Surrogate-model predictions

Calculations on Bi2Te3(0001) [R-3m]/Rb2Se3(110) [Cmc21] with ML-predicted r2SCAN+rVV10 yield a work of separation of 0.23 J/m². With ML-predicted r2SCAN+rVV10, we obtain for Sn(100) [I41/amd]/BaTiO3(010) [Amm2] (remark: this method failed a lab check: work of separation) a work of separation of 0.66 J/m². With ML-predicted r2SCAN+rVV10, we obtain for Pmmn Ag3Sn(100) on Fm-3m ZrO2(111) (remark: this method failed a lab check: work of separation) a work of separation of 0.6 J/m². Calculations on Fd-3m Bi2Ir2O7(100) on P42/nmc HfO2(001) with ML-predicted r2SCAN+rVV10 (remark: this method failed a lab check: work of separation) yield a work of separation of 1.24 J/m². Calculations on P63/mcm Zr5Si3(0001) on P4/mmm CoPt(100) with ML-predicted r2SCAN+rVV10 yield a work of separation of 4.46 J/m². Calculations on Fm-3m Ni(110) on P-4m2 AlGaAs2(112) [zincblende (110)] with ML-predicted r2SCAN+rVV10 (remark: this method failed a lab check: work of separation) yield a work of separation of 2.56 J/m². Calculations on YScO3(001) [Pnma]/KMgF3(100) [Pm-3m] with ML-predicted r2SCAN+rVV10 yield a work of separation of 1.13 J/m². Calculations on I4/mmm HfH2(101) on Pbcn Mo2C(010) with ML-predicted r2SCAN+rVV10 yield a work of separation of 3.52 J/m². Calculations on MoP(10-10) [P-6m2]/Bi3Se4(0001) [R-3m] with ML-predicted r2SCAN+rVV10 yield a work of separation of 0.69 J/m². Calculations on W(100) [Im-3m]/TiB2(0001) [P6/mmm] with ML-predicted r2SCAN+rVV10 yield a work of separation of 6.11 J/m². With ML-predicted r2SCAN+rVV10, we obtain for Fm-3m Co2MnGa(110) on I-42d CaGeN2(001) (remark: this method failed a lab check: work of separation) a work of separation of 2.43 J/m². Calculations on YSi2(11-20) [P6/mmm]/Ti2AlN(0001) [P63/mmc] with ML-predicted r2SCAN+rVV10 yield a work of separation of 3.3 J/m². With ML-predicted r2SCAN+rVV10, we obtain for F-43m ZnSe(100) on P21/c La2Si2O7(001) a work of separation of 0.74 J/m². With ML-predicted r2SCAN+rVV10, we obtain for YH2(111) [Fm-3m]/NaF(100) [Fm-3m] (remark: this method failed a lab check: work of separation) a work of separation of 0.42 J/m². With ML-predicted r2SCAN+rVV10, we obtain for P4/nmm SnO(001) on P42/mnm MgH2(100) a work of separation of 0.16 J/m². Calculations on YPd3(110) [Pm-3m]/MoN(10-10) [P63mc] with ML-predicted r2SCAN+rVV10 yield a work of separation of 3.01 J/m². Calculations on Ta2Te3(20-1) [C2/m]/Zr2Ni(101) [I4/mcm] with ML-predicted r2SCAN+rVV10 yield a work of separation of 1.6 J/m². With ML-predicted r2SCAN+rVV10, we obtain for YbSi2(11-21) [P6/mmm]/InI(001) [Cmcm] (remark: this method failed a lab check: work of separation) a work of separation of 0.82 J/m². With ML-predicted r2SCAN+rVV10, we obtain for MgCl2(0001) [P-3m1]/KLaTe2(0001) [R-3m] a work of separation of 0.14 J/m². Calculations on C2/m Pt3Si(10-1) on Pnma LaAsTe(001) with ML-predicted r2SCAN+rVV10 (remark: this method failed a lab check: work of separation) yield a work of separation of 1.81 J/m². With ML-predicted r2SCAN+rVV10, we obtain for ZnSiAs2(100) [I-42d]/KF(100) [Fm-3m] a work of separation of 0.17 J/m². With ML-predicted r2SCAN+rVV10, we obtain for InP(100) [F-43m]/PrOCl(001) [P4/nmm] a work of separation of 0.49 J/m². With ML-predicted r2SCAN+rVV10, we obtain for Nb3B4(101) [Immm]/RbO(011) [Immm] (remark: this method failed a lab check: work of separation) a work of separation of 1.69 J/m². Calculations on V3Ge(110) [Pm-3n]/Lu2Si2O7(010) [C2/m] with ML-predicted r2SCAN+rVV10 (remark: this method failed a lab check: work of separation) yield a work of separation of 2.09 J/m².